compound  symmetry  case  theory  remark  result
Hf3In2N2  C2/m  -  ML-DFT-PBEsol  -  predicted bandgap 0.00 eV
non-crystalline Ga–Ge–Si–Te (8 at.% Ga, 25 at.% Ge, 29 at.% Si and 38 at.% Te)  -  -  ML-r2SCAN+D3  a learned potential made the glass  predicted bandgap without tail states 1.20 eV
Y3Ni6Ga2  Im-3m  Ga–Ni antisite pair, charge: 0  ML-DFT-r2SCAN  -  formation energy of a pair of neighbouring anti-site defects 0.99 eV
Zr3Ni4Ge4  Immm  (121) slab  ML-DFT-r2SCAN  -  surface energy γ 1.71 J m-2
Na2PtC2  P-3m1  -  ML-DFT-r2SCAN  -  effective mass of a hole (m*h) 0.40 m₀
strontium nitride hydride (Sr2NH)  R-3m  (0001) slab, from the bulk band edges  ML-DFT-r2SCAN  -  VBM depth below vacuum 3.78 eV
ordered MgZr0.5Hf0.5Te3O12  R3  -  ML-r2SCANh  -  ΔHf -1.72 eV/atom
CaAg2Si2  Immm  -  ML-DFT-r2SCAN  -  bare plasma frequency ωpl 5.02 eV
mullite-type Bi2Al4O9  -  point defect Ni_i, under the most favorable growth conditions for the defect  ML-r2SCAN with HSE06 band edges  further charges may be stable  formation energy for EF in the middle of the band gap 1.87 eV
non-crystalline HfAlSiON (21.9 at.% Hf, 13.8 at.% Al, 4.9 at.% Si, 29.7 at.% O and 29.7 at.% N)  -  -  ML-r2SCAN with HSE06's shift  a learned potential made the glass; this method failed a lab check  predicted Tauc band gap 3.68 eV
non-crystalline zinc germanium indium tungsten oxide (Ge/(Zn+Ge+In+W) = 0.25, In/(Zn+Ge+In+W) = 0.18, W/(Zn+Ge+In+W) = 0.15)  -  -  ML-r2SCAN with HSE06's shift  a learned potential made the glass; this method failed a lab check  predicted Tauc band gap 3.67 eV
interface between Pt3Sn(111) and Ti-terminated Ti5Si3(10−11)  -  -  ML-r2SCAN+rVV10  this method failed a lab check  work of separation 4.19 J m-2
Pd6Ir16Ga7  Fm-3m  -  ML-DFT-r2SCAN  -  bulk modulus B0 264 GPa
Ba4Ca9Cd4O17  P6_3/mmc  -  ML-DFT-HSE06  -  predicted bandgap 3.63 eV
MgZr2Ir9  P4/mmm  -  ML-DFT-r2SCAN  -  modulus of rigidity (G) 136 GPa
ZrSiSe–BiOI monolayer interface  -  -  ML-r2SCAN+rVV10  -  Wad (unrelaxed) 0.24 J m-2